Machine-learning estimates, not calculations

Task: estimate the surrogate HSE result for a pair made of a substitutional Sn impurity at the Si site and a substitutional Y impurity at the Si site in low quartz (SiO2).
Answer: association energy (positive means attraction) for Sn_Si^{0} + Y_Si^{-} ⇌ (Sn_Si–Y_Si)^{-} -0.08 eV

Task: estimate the ML-estimated HSE result for a pair made of a substitutional B impurity at the Hf site and a substitutional Si impurity at the Hf site in baddeleyite-type HfO2.
Answer: association energy (positive means attraction) for B_Hf^{0} + Si_Hf^{0} ⇌ (B_Hf–Si_Hf)^{0} 1.04 eV

Task: estimate the ML-HSE result for a pair made of a substitutional I impurity at the O site and an O vacancy in wurtzite ZnO (P6_3mc, no. 186).
Answer: association energy (positive means attraction) for I_O^{+} + V_O^{2+} ⇌ (I_O–V_O)^{3+} -0.37 eV

Q: What does ML-predicted HSE give for a pair made of a substitutional Na impurity at the Ga site and F at an interstitial site in wurtzite GaN?
A: The association energy (positive means attraction) for neutral defects is 1.98 eV.

Task: estimate the estimated HSE result for a pair made of a substitutional Lu impurity at the Al site and a substitutional Si impurity at the Al site in corundum (Al2O3).
Answer: association energy (positive means attraction) for Fermi energy at the conduction band edge 1.19 eV

Task: estimate the estimated HSE result for a pair made of a substitutional As impurity at the N site and a substitutional Mg impurity at the B site in hexagonal BN.
Answer: association energy (positive means attraction) for neutral defects 1.8 eV

Q: What does ML-HSE give for a pair made of Be at an interstitial site and Ni at an interstitial site in diamond cubic Si?
A: The association energy (positive means attraction) for Be_i^{0} + Ni_i^{0} ⇌ (Be_i–Ni_i)^{0} is 0.41 eV.

Task: estimate the ML-predicted HSE result for a pair made of a substitutional Cl impurity at the Si site and a substitutional O impurity at the Si site in beta-SiC.
Answer: association energy (positive means attraction) for neutral defects 1.71 eV

Q: What does ML-estimated HSE give for a pair made of a substitutional Ba impurity at the La site and a substitutional Cu impurity at the Al site in rhombohedral AlLaO3?
A: The association energy (positive means attraction) for Fermi energy at the valence band edge is 0.05 eV.

Task: estimate the ML-predicted HSE result for a pair made of a substitutional Cu impurity at the Ga site and a substitutional Mg impurity at the Ga site in zinc blende GaAs (F-43m, no. 216).
Answer: association energy (positive means attraction) for Cu_Ga^{2-} + Mg_Ga^{-} ⇌ (Cu_Ga–Mg_Ga)^{3-} -0.55 eV

Q: What does ML-HSE give for Mg on Al's site next to interstitial Na in wurtzite AlN (P63mc)?
A: The association energy (positive means attraction) for neutral defects is 5.7 eV.

Task: estimate the ML-estimated HSE result for interstitial Cu next to interstitial H in Si2N2O (Cmc21).
Answer: association energy (positive means attraction) for Cu_i^{-} + H_i^{-} ⇌ (Cu_i–H_i)^{2-} -0.23 eV

Task: estimate the ML-estimated HSE result for a pair made of a substitutional P impurity at the Ge site and a substitutional W impurity at the Ge site in α-quartz GeO2 (P3_121, no. 152).
Answer: association energy (positive means attraction) for P_Ge^{+} + W_Ge^{0} ⇌ (P_Ge–W_Ge)^{+} 0.42 eV

Task: estimate the surrogate HSE result for a pair made of a substitutional Ga impurity at the In site and a substitutional Ti impurity at the In site in ZB InP.
Answer: association energy (positive means attraction) for neutral defects -0.03 eV

Q: What does ML-HSE give for a pair made of a substitutional In impurity at the Zr site and a substitutional Sc impurity at the Zr site in ZrHfO4 (Pc, no. 7) (an ordered alloy)?
A: The association energy (positive means attraction) for In_Zr^{0} + Sc_Zr^{0} ⇌ (In_Zr–Sc_Zr)^{0} is 0.83 eV.